Rough figures, taken from calculations and perturbed at random.

For the hafnium–oxygen complex (Hf_{Si}–O_{i}) in β-Si3N4 (#176), we find the approximate hybrid DFT (HSE06) metastable transition level below conduction band (-1/-2) to be 3.94 eV.
Turning to a GeSe/SnSe2 van der Waals heterostructure (remark: unreliable, as it has next to no gap; this method failed a lab check: barrier for holes), the approximate r2SCAN+rVV10 with HSE06 band edges hole barrier from the lower sheet into the upper amounts to -0.7 eV.
In the approximate DFT (r2SCAN) description of the hafnium vacancy (V_{Hf}) in tetragonal Hf1 O4 Si1 (#141), the transition level above valence band (0/-2) is about 1.09 eV.
Within the approximate DFT (r2SCAN) approximation, the unrelaxed work of separation for the PbPt/amorphous SiO2 interface (remark: a learned potential made the glass) takes the value about 0.25 J/m².
The approximate PBE0 binding energy (positive if they attract) (Ge_Si(-2) + P_Si(-3) → Ge_Si–P_Si(-5)) for Ge on Si's site next to P on Si's site in β-Si3N4 (P63/m) (remark: Ge_Si–P_Si(-5) has rearranged away from the named sites; some electrons of Ge_Si–P_Si(-5) may be the host's own; Ge_Si–P_Si(-5) may not be converged; some electrons of P_Si(-3) may be the host's own) is about -1.70 eV.
When the fluorine–vacancy complex (F_{O}–V_{Hf}) in tetragonal Hf1 O4 Si1 (#141) (remark: F_O–v_Hf(-5) has rearranged away from the named sites; the host may rearrange around F_O–v_Hf(-5); F_O–v_Hf(-5) may not be converged) is treated with approximate PBE0, the transition level above valence band (-3/-5) is about 7.09 eV.
What does approximate r2SCAN+rVV10 with HSE06 band edges give for the valence offset (film less substrate) of P63/mmc InGaO3(0001) on Fd-3m Mg2GeO4(111)? -0.1 eV.
The entry for interstitial H next to interstitial O in α-quartz SiO2 (P3221) records the approximate hybrid DFT (HSE06) transition level below conduction band (0/-1) as 5.33 eV.
With exchange and correlation described by approximate hybrid DFT (HSE06), the transition level above valence band (+1/-1) for the phosphorus vacancy (V_{P}) in zincblende GaP (remark: v_P can rearrange into a lower defect) is 1.1 eV.
